# ML estimates for known or invented materials (not calculations)

ML-r2SCAN run on Ca2Hf6O16Si [R-3] finished: theoretical density = 8.18 g/cm³
ML-r2SCAN run on ZrNb6 [R-3] finished: absorption cross section per unit volume of a small sphere in water from 400 to 700 nm = 13.9 μm²/μm³